Estimated by a model fitted to DFT

wurtzite GaN, V_Ga-Li_i complex; surrogate HSE06 (remark: shallow levels aren't counted); transition level above valence band (0/-1) 1.05 eV
wurtzite BeO, Li occupying one Be site directly beside substitutional Re on the Be site; ML-estimated HSE06 (remark: shallow levels aren't counted); -2/-3 charge-state transition energy above the VBM 9.22 eV
sapphire (Al2O3), one Sc atom in place of a host Al atom in the first coordination shell of Mg substituting for Al; ML-HSE06 (remark: shallow levels aren't counted); energy of the +2/+1 transition above the valence band top 0.04 eV
diamond, nearest-neighbor pair of a vacant C site and Ge at a C site; estimated HSE06 (remark: shallow levels aren't counted); +1/0 level relative to the VBM 0.3 eV
fluorite CaF2, Mn_Ca-Ta_Ca pair; ML-estimated HSE06 (remark: shallow levels aren't counted); position of the +5/+4 level above the VBM 0.74 eV
zinc-blende InP, Hf on In's site next to a vacancy of In; ML-HSE06 (remark: shallow levels aren't counted); transition level for -1/-2 relative to the VBM 0.72 eV
rutile TiO2, Nb on Ti's site next to interstitial Fe; ML-estimated HSE06 (remark: shallow levels aren't counted); thermodynamic +2/+1 level above the valence band 2.98 eV
fluorite CeO2, one In atom in place of a host Ce atom next to the Ni-on-Ce substitution; surrogate HSE06 (remark: shallow levels aren't counted); 0/-1 thermodynamic level (from VBM) 0.96 eV
quartz-type GeO2, nearest-neighbor pair of W on the Ge site and Be on the Ge site; ML-HSE06 (remark: shallow levels aren't counted); thermodynamic charge transition level (0/-1) from the valence band 4.43 eV
zinc-blende ZnS, interstitial Ni directly beside substitutional P on the Zn site; ML-estimated HSE06 (remark: shallow levels aren't counted); +2/+1 ionization level above the VBM 0.75 eV
rutile SnO2 (P42/mnm), Y on Sn's site next to interstitial N; ML-estimated HSE06 (remark: shallow levels aren't counted); energy of the 0/-1 transition above the valence band top 2.48 eV
InGaZnO4 (P2/m), complex of one Ba atom in place of a host Ga atom and a single Zr atom replacing In at nearest-neighbour separation, an ordered alloy; ML-HSE06 (remark: shallow levels aren't counted); +1/0 ionization level above the VBM 0.9 eV
c-BN, N vacancy in the first coordination shell of Lu occupying one B site; ML-estimated HSE06 (remark: shallow levels aren't counted); transition level above valence band (+3/+2) 0.71 eV
polar orthorhombic HfO2, Li_i defect with one I atom in place of a host O atom as its nearest neighbour; estimated HSE06 (remark: shallow levels aren't counted); ε(+2/0) above the valence band maximum 4.84 eV
zinc-blende SiGe, complex of carbon substituting for silicon and selenium replacing a silicon atom, an ordered alloy; surrogate HSE06 (remark: shallow levels aren't counted); position of the +2/+1 level above the VBM 0.37 eV
4H-SiC, 1NN complex of the N_i defect with the Be_Si substitutional defect; ML-HSE06 (remark: shallow levels aren't counted); transition level above valence band (+2/+1) 0.13 eV
rhombohedral LaAlO3, Be replacing an Al atom paired with a Ga_La substitution; estimated HSE06 (remark: shallow levels aren't counted); energy of the -1/-3 transition above the valence band top 4.69 eV
hexagonal La2O3, first-neighbour pair formed by C occupying one O site and a single Ga atom replacing La; estimated HSE06 (remark: shallow levels aren't counted); transition level above valence band (+2/-1) 3.28 eV
HfZrO4 (Pc), Mn_Hf-Sc_Hf pair, an ordered alloy; ML-HSE06 (remark: shallow levels aren't counted); location of ε(-2/-3) above the valence band edge 3.02 eV
germanium, Ag replacing a Ge atom next to an Al_Ge substitution; ML-HSE06 (remark: shallow levels aren't counted); transition level above valence band (0/-1) 0.15 eV
β-Ga2O3, nearest-neighbor pair of a Cl atom at an interstitial site and a Ca atom occupying a Ga site; estimated HSE06 (remark: shallow levels aren't counted); thermodynamic +2/+1 level above the valence band 0.35 eV
α-quartz SiO2, vacancy of Si next to interstitial F; surrogate HSE06 (remark: shallow levels aren't counted); (0/-1) level measured from the valence band maximum 2.59 eV
monoclinic ZrO2, interstitial H in the first coordination shell of an interstitial Co atom; estimated HSE06 (remark: shallow levels aren't counted); location of ε(0/-1) above the valence band edge 4.3 eV
zinc-blende GaAs (F-43m), P atom occupying an As site paired with a Mn atom at an interstitial site; ML-HSE06 (remark: shallow levels aren't counted); E(+2/+1) − E_VBM 0.27 eV